Calculated results with some random noise added

With approximate HSE06, we obtain for the Hf_Ge–v_Ge center in alpha-quartz GeO2 (remark: the host may rearrange around Hf_Ge–v_Ge(+1)) a donor level (0/+1) above E_v of 0.91 eV.
With approximate HSE06, we obtain for the As_Ge–Bi_Ge center in diamond-cubic Ge (Fd-3m, cubic) a complex binding energy (positive if bound) for (As_Ge–Bi_Ge)⁺² from As_Ge⁺¹ + Bi_Ge⁺¹ of -0.16 eV.
Calculations on diffusion of interstitial In in molybdenum sulfide MoS2 (P63/mmc, hexagonal) (bulk 2H, q = +1) with approximate r²SCAN (remark: r2SCAN's barrier changed by -0.25 eV from the smaller supercell to the larger, so it may not be converged in the cell's size) yield an energy barrier for migration within the (0 0 1) plane of 1.56 eV.
Calculations on the Y_Ca–Y_Ca center in cubic CaF2 with approximate HSE06 (remark: the host may rearrange around Y_Ca–Y_Ca(0); the host may rearrange around Y_Ca(-1)) yield a complex binding energy (positive if bound) for (Y_Ca–Y_Ca)⁰ from Y_Ca⁻¹ + Y_Ca⁺¹ of 1.11 eV.
With approximate HSE06, we obtain for the In_Sn–v_O center in rutile SnO2 (P42/mnm, tetragonal) a complex binding energy (positive if bound) for neutral defects of 2.85 eV.
With approximate HSE06, we obtain for the F_O–Zr_Al center in α-Al2O3 a complex binding energy (positive if bound) for Fermi energy at the valence band edge of -0.54 eV.
Calculations on Co migration by the interstitial mechanism in LiTaO3 (R3c) (rhombohedral, charge +1, unpaired electrons: 2) with approximate r²SCAN yield an energy barrier for migration within the (0 0 1) plane of 1.6 eV.
With approximate HSE06, we obtain for the Y_Al–v_Al center in w-AlN (remark: Y_Al–v_Al can rearrange into a lower defect; v_Al can rearrange into a lower defect) a complex binding energy (positive if bound) for (Y_Al–v_Al)⁻³ from Y_Al⁰ + v_Al⁻³ of 0.82 eV.
Calculations on diffusion of Zn-site Cd via Zn vacancies in zinc oxide ZnO (P63mc, hexagonal) (wurtzite, q = -2) with approximate r²SCAN yield a migration barrier for 3D diffusion of 1.28 eV.
With approximate HSE06, we obtain for the In_Hf–Li_i center in monoclinic HfO2 (P21/c, monoclinic) a complex binding energy (positive if bound) for (In_Hf–Li_i)⁰ from In_Hf⁻¹ + Li_i⁺¹ of 0.38 eV.
Calculations on the F_C–Ga_Si center in 4H-SiC (P63mc, hexagonal) with approximate HSE06 yield a complex binding energy (positive if bound) for Fermi energy at the valence band edge of 1.86 eV.
With approximate r²SCAN, we obtain for diffusion of interstitial La in titanium oxide TiO2 (P42/mnm, tetragonal) (rutile, q = +3) (remark: The r2SCAN search in the smaller supercell gave a path whose top lies 0.3 eV above this path's highest saddle in that same cell; r2SCAN's barrier changed by -0.38 eV from the smaller supercell to the larger, so it may not be converged in the cell's size; In r2SCAN a form with the displaced host atom further from the guest, or the host further rearranged, lies up to 0.7 eV below the lowest compact form) a migration barrier for 3D diffusion of 1.75 eV.
Calculations on the Mg_Zr–Mg_Zr center in monoclinic ZrO2 (P21/c, monoclinic) with approximate HSE06 (remark: the host may rearrange around Mg_Zr–Mg_Zr(-1)) yield a double acceptor level (−2/−1) below E_c of 3.52 eV.
With approximate HSE06, we obtain for Te on P's site next to a vacancy of Ga in zinc-blende GaP (F-43m) (remark: v_Ga can rearrange into a lower defect) a complex binding energy (positive if bound) for neutral defects of 2.47 eV.
Calculations on Mg on Si's site in beta-Si3N4 (P63/m) with approximate HSE06 yield a double acceptor level (−2/−1) above E_v of 1.46 eV.
With approximate HSE06, we obtain for diffusion of interstitial Zr in magnesium oxide MgO (Fm-3m, cubic) (rock-salt, q = +4) (remark: 1 of the search's elastic bands or relaxations gave no result, which could hide a lower path; r2SCAN's barrier changed by -0.43 eV from the smaller supercell to the larger, so it may not be converged in the cell's size) a migration barrier for 3D diffusion of 3.87 eV.